Machine-learning estimates for possibly hypothetical materials:

ML-DFT-r2SCAN run on RbCrTeS [R-3m] finished: electronic contribution to the dielectric constant from r2SCAN = 8.0